GaSb(111)A covered by NaInSe2(10-14) was studied in ML-r²SCAN+rVV10 (remark: this method failed a lab check), where its interface separation energy equals 0.63 J m-2.

Th6Si5(0001) [P3112] covered by Zr(0001) was studied in ML-r²SCAN+rVV10 (remark: this method failed a lab check), where its interface separation energy equals 3.14 J m-2.

AgAlS2(101) covered by Ta2N(10-10), coincidence cell 2 was studied in ML-r²SCAN+rVV10 (remark: this method failed a lab check), where its interface separation energy equals 2.35 J m-2.

Within ML-r²SCAN+rVV10, La2Zr2O7(110) covered by Co2MnSi(110) (remark: this method failed a lab check) is found to have an interface separation energy of 0.89 J m-2.

BaO2(110) covered by BaSnF6(10-10) was studied in ML-r²SCAN+rVV10 (remark: this method failed a lab check), where its interface separation energy equals 0.47 J m-2.

Within ML-r²SCAN+rVV10, Im-3m Na(110) on Pnnm FeP2(001) (remark: this method failed a lab check) is found to have an interface separation energy of 1.59 J m-2.

Pm-3m NdHg(111) on P-3c1 Mg4Ta2O9(0001) was studied in ML-r²SCAN+rVV10 (remark: this method failed a lab check), where its interface separation energy equals 1.78 J m-2.

La2Hf2O7(110) covered by CaTe(100) was studied in ML-r²SCAN+rVV10 (remark: this method failed a lab check), where its interface separation energy equals 0.56 J m-2.